Estimated by a model fitted to DFT

Within ML-predicted r2SCAN+rVV10, tetragonal MnGa (001) on top of tetragonal Ca4Sb2O (001) (remark: this method failed a lab check: work of separation) is found to have a work of separation W_sep of 1.09 J m-2. Within ML-predicted r2SCAN+rVV10, cubic Pd16S7 (110) on top of B27-TiB (001) is found to have a work of separation W_sep of 3.86 J m-2. P-421c Pd4Se(001) on Cmcm Ca3VN3(100) was studied in ML-predicted r2SCAN+rVV10 (remark: this method failed a lab check: work of separation), where its work of separation W_sep equals 2.02 J m-2. Within ML-predicted r2SCAN+rVV10, cubic TbHg (111) on top of orthorhombic CsS (010) (remark: this method failed a lab check: work of separation) is found to have a work of separation W_sep of 1.85 J m-2. P63/mmc Tl(0001) on R-3c Ti2O3(11-20) was studied in ML-predicted r2SCAN+rVV10, where its work of separation W_sep equals 0.61 J m-2. Within ML-predicted r2SCAN+rVV10, the interface between Ag (111) and NaTaO3 (001) (remark: this method failed a lab check: a work of adhesion's change between two substrates) is found to have a work of separation W_sep of 0.63 J m-2. F-43m CuCl(100) on P-3m1 CaMg2As2(0001) was studied in ML-predicted r2SCAN+rVV10, where its work of separation W_sep equals 1.05 J m-2. cubic TiW (100) [bcc (100)] on top of α2-Ti3Al (10-10) was studied in ML-predicted r2SCAN+rVV10, where its work of separation W_sep equals 3.98 J m-2. Within ML-predicted r2SCAN+rVV10, P-6m2 TaN(10-10) on P42/mnm TiO2(110) (remark: this method failed a lab check: work of separation) is found to have a work of separation W_sep of 1.2 J m-2. tetragonal ZrS (001) on top of monoclinic Pt6Si5 (001) was studied in ML-predicted r2SCAN+rVV10, where its work of separation W_sep equals 1.53 J m-2. tetragonal NbAs (001) on top of B2 HoRh (110) was studied in ML-predicted r2SCAN+rVV10, where its work of separation W_sep equals 3.45 J m-2. Within ML-predicted r2SCAN+rVV10, CsCl-type LiTl (110) on top of hexagonal NiAs (10-10) is found to have a work of separation W_sep of 1.59 J m-2. hexagonal TiB2 (0001) on top of B2 TiTc (100) was studied in ML-predicted r2SCAN+rVV10, where its work of separation W_sep equals 5.7 J m-2. cubic YSe (100) on top of cubic TiW (100) [bcc (100)] was studied in ML-predicted r2SCAN+rVV10, where its work of separation W_sep equals 1.61 J m-2. I4/mcm CoSn2(110) on Pm-3m NdHg(111) was studied in ML-predicted r2SCAN+rVV10, where its work of separation W_sep equals 2.61 J m-2. Within ML-predicted r2SCAN+rVV10, orthorhombic V6Si5 (010) on top of tetragonal PdHg (101) is found to have a work of separation W_sep of 2.77 J m-2.